formula, space group, case, method, remark, transition level above valence band (0/-1) [eV]
La3AgSiS7, #173, antisite silicon on the sulfur sublattice (SiS), ML-r2SCAN with HSE06 band edges, further charges may be stable, 1.93
Al2Sn(BO3)2F2, #141, bromine incorporated on the oxygen sublattice (BrO), ML-HSE06, further charges may be stable, 3.80
CdAlAsSe, R3m, Mg on Al's site, ML-HSE06, further charges may be stable, 0.11
TiF4, I4/mmm, Co on Ti's site, ML-r2SCAN+rVV10 with HSE06 band edges, further charges may be stable, 2.84